P63/mmc Ho(0001) on P63/mmc Ti2AlN(10-10) by ML-r²SCAN+rVV10 (remark: this method failed a lab check) -> ideal work of separation 2.3 J/m2
R3m MoS2(0001) on P6222 NbSi2(0001) by ML-r²SCAN+rVV10 (remark: this method failed a lab check) -> ideal work of separation 0.9 J/m2